tetragonal K3Hf2Zr4Sc2Rh2O8 (space group P4/mmm) by ML-r2SCAN → ratio of bulk modulus to shear modulus 1.9
orthorhombic SrPt5Mg2 (space group Immm) by ML-r2SCAN → ratio of bulk modulus to shear modulus 2.6
tetragonal UAsTe (space group P4/nmm) by ML-r2SCAN+rVV10 → ratio of bulk modulus to shear modulus 1.7
tetragonal MgCrZr2N4 (space group I-4m2) by ML-r2SCAN → ratio of bulk modulus to shear modulus 1.4
Sc2CoSi2Rh (space group P1) by ML-r2SCAN → ratio of bulk modulus to shear modulus 1.7
tetragonal Ta9HfIn2 (space group P4/mmm) by ML-r2SCAN → ratio of bulk modulus to shear modulus 2.7
orthorhombic CaMgAl (space group Amm2) by ML-r2SCAN → ratio of bulk modulus to shear modulus 1.3
cubic Tc2TiGa (space group Fm-3m) by ML-r2SCAN → ratio of bulk modulus to shear modulus 3.1
orthorhombic SrY5 (space group Pmmn) by ML-r2SCAN → ratio of bulk modulus to shear modulus 1.5
K3Bi2MoP2O11F3 (space group P-1) by ML-r2SCAN → ratio of bulk modulus to shear modulus 1.9
orthorhombic SrScP2IrRh (space group Pnma) by ML-r2SCAN → ratio of bulk modulus to shear modulus 2.0
orthorhombic ScAl2Se4 (space group Imma) by ML-r2SCAN → ratio of bulk modulus to shear modulus 2.6